Surrogate-model predictions

| Crystal | Case | Theory | Remark | Transition level above valence band (-2/-3) [eV] |
|---|---|---|---|---|
| m-hafnia | vanadium in an interstitial position neighboring a Sn-on-Hf substitution | ML-HSE06 hybrid DFT | shallow levels aren't counted | 5.35 |